Output of a DFT surrogate for known or invented materials (not simulated directly):

[ML-r²SCAN+rVV10] Ir(111) on B-ended Mo2B(001) (CuAl2 structure) (remark: this method failed a lab check): work of separation = 4.99 J m-2
[ML-r²SCAN+rVV10] Pt₃Sn (111)–Mo-terminated Mo₃Si (001) interface (remark: this method failed a lab check): work of separation = 3.76 J m-2
[ML-r²SCAN+rVV10] Pt (111)–B-terminated W₂B (001) interface (remark: this method failed a lab check): work of separation = 4.48 J m-2
[ML-r²SCAN+rVV10] Sr (111)–SrSnO₃ (001) interface (remark: this method failed a lab check): work of separation = 2.61 J m-2
[ML-r²SCAN+rVV10] Ag(001) on Al2SiO5(101) (andalusite structure) (remark: this method failed a lab check): work of separation = 0.60 J m-2
[ML-r²SCAN+rVV10] CuZn (110)–KCl (001) interface (remark: this method failed a lab check): work of separation = 0.29 J m-2
[ML-r²SCAN+rVV10] Ni (111)–HfC (001) interface (remark: this method failed a lab check): work of separation = 3.23 J m-2
[ML-r²SCAN+rVV10] Sn (100)–Ti-terminated CaTiO₃ (010) interface (remark: this method failed a lab check): work of separation = 0.60 J m-2